ML-DFT (r2SCAN) gives Sr4Mn5Zn6Te15 [Cc] a Debye temperature from the first moment of the phonon density of states of 214 K. ML-r2SCAN+rVV10 predicts that KLaSe2 [R-3m, No. 166] has a Debye temperature from the first moment of the phonon density of states of 224 K. ML-DFT (r2SCAN) gives NaLiSiPO7 [Cmmm, No. 65] a Debye temperature from the first moment of the phonon density of states of 916 K. ML-DFT (r2SCAN) gives magnesium orthogermanate [P-3m1, No. 164] a Debye temperature from the first moment of the phonon density of states of 778 K. ML-r2SCAN+U predicts that Ag2Zn3F8 [C2/m, No. 12] has a Debye temperature from the first moment of the phonon density of states of 419 K. ML-DFT (r2SCAN) predicts that YNiGe2 [Cmcm, No. 63] has a Debye temperature from the first moment of the phonon density of states of 313 K. ML-r2SCAN+rVV10 predicts that ZnGa2I8 [C2/m] has a Debye temperature from the first moment of the phonon density of states of 181 K. ML-DFT (r2SCAN) predicts that Zr2FePdBi2 [I-42d] has a Debye temperature from the first moment of the phonon density of states of 286 K. ML-DFT (r2SCAN) gives strontium tetrahydroborate [P42/m, No. 84] a Debye temperature from the first moment of the phonon density of states of 2089 K. ML-DFT (r2SCAN) predicts that Fe3In [P63mc, No. 186] has a Debye temperature from the first moment of the phonon density of states of 329 K. ML-r2SCAN+U gives Ba3FeVO7 [I4mm] a Debye temperature from the first moment of the phonon density of states of 556 K. ML-r2SCAN+rVV10 gives BeZnIn4Te2Se2S4 [P222, No. 16] a Debye temperature from the first moment of the phonon density of states of 353 K. ML-DFT (r2SCAN) gives Mn3Ir5 [Cmmm, No. 65] a Debye temperature from the first moment of the phonon density of states of 320 K. ML-DFT (r2SCAN) gives Ag2In2SiTe6 [P-1, No. 2] a Debye temperature from the first moment of the phonon density of states of 223 K. ML-DFT (r2SCAN) predicts that MgZrN2 [Pnma, No. 62] has a Debye temperature from the first moment of the phonon density of states of 746 K. ML-DFT (r2SCAN) predicts that Ba11U6O3 [I4/mcm, No. 140] has a Debye temperature from the first moment of the phonon density of states of 181 K. ML-r2SCAN+rVV10 predicts that BiP3S6 [P21/m, No. 11] has a Debye temperature from the first moment of the phonon density of states of 430 K. ML-DFT (r2SCAN) gives AcMg2VN4 [Pmn21, No. 31] a Debye temperature from the first moment of the phonon density of states of 734 K. ML-DFT (r2SCAN) gives plutonium disulfide [P21/c, No. 14] a Debye temperature from the first moment of the phonon density of states of 344 K. ML-r2SCAN+rVV10 gives Ca2In2Te5 [P-3m1, No. 164] a Debye temperature from the first moment of the phonon density of states of 217 K. ML-DFT (r2SCAN) predicts that SrMg2Al2N4 [P21/c] has a Debye temperature from the first moment of the phonon density of states of 798 K. ML-r2SCAN+U gives trimanganese tellurate [R3, No. 146] a Debye temperature from the first moment of the phonon density of states of 648 K. ML-DFT (r2SCAN) predicts that Rb2Fe2O(AsO4)2 [Pnma, No. 62] has a Debye temperature from the first moment of the phonon density of states of 676 K. ML-DFT (r2SCAN) predicts that CuGa2VN4 [Pc, No. 7] has a Debye temperature from the first moment of the phonon density of states of 749 K.